Within ML-r2SCAN with HSE06 band edges, the VPt/InGaAs2(001) metal-semiconductor junction (remark: this method failed a lab check) is found to have an electron barrier of 0.02 eV.
amorphous Al58Sb27Y15 oxide was studied in ML-HSE06 hybrid DFT (remark: a learned potential made the glass), where its predicted gap with tail states equals 4.47 eV.
Within ML-HSE06 hybrid DFT, O_{As} in monoclinic Hf2RhIrAs2 in Pm (remark: further charges may be stable) is found to have a transition level above valence band (+1/0) of 0.15 eV.
Within ML-r2SCAN+rVV10, orthorhombic C4H7NO2S in P212121 is found to have a mean electron mass of 4.8 m_e.
Within ML-r2SCAN meta-GGA, silver dissolved at low concentration in hexagonal Sc in P63/mmc is found to have a heat of solution from its element of -0.12 eV.
Within ML-HSE06 hybrid DFT, Pd13Se2 in P-1 is found to have a predicted band gap of 0.00 eV.
Within ML-r2SCAN with HSE06 band edges, Nb_{Ti} in tetragonal TiPdPb in P-4 (remark: further charges may be stable) is found to have a transition level above valence band (0/-1) of 0.59 eV.
I4/mmm In(001) on Fm-3m SrPo(100) was studied in ML-r2SCAN+rVV10 with HSE06 band edges (remark: this method failed a lab check), where its electron barrier equals 0.92 eV.
tetragonal ZrNbGe (111) in I4/mmm was studied in ML-r2SCAN meta-GGA, where its work function equals 4.12 eV.
Within ML-r2SCAN meta-GGA, amorphous Y40C39B11H10 at 2.275 g/cm³ (remark: a learned potential made the glass) is found to have a static dielectric constant of 16.2.
Within ML-r2SCAN with HSE06 band edges, the TiAl3/c-BN(110) metal-semiconductor junction (remark: this method failed a lab check) is found to have an electron barrier of 2.85 eV.
KCuMoO4(OH) in P1 was studied in ML-r2SCAN meta-GGA, where its energy of formation equals -1.70 eV/atom.
Within ML-r2SCAN meta-GGA, Ba2La6MgGa2GeAu12 in P2/m is found to have a predicted band gap of 0.00 eV.
orthorhombic Ge3P4 (101) in Pnma was studied in ML-r2SCAN meta-GGA, where its ionization energy equals 5.31 eV.
Va_{Sn} in cubic Mn3Sn2Ge3P6 in I-43m was studied in ML-r2SCAN with HSE06 band edges (remark: further charges may be stable), where its transition level above valence band (0/-1) equals 0.17 eV.
Within ML-RPBE, cubic Mn3Co4Ge (110) in Im-3m is found to have an adsorption energy of H by RPBE of -0.74 eV.